Rough figures, taken from calculations and perturbed at random

Task: estimate the approximate r2SCAN result for the +1 state of Br_i in Ga2O3 (space group C2/m) (β-phase).
Answer: migration barrier (along [0 1 0]) 0.41 eV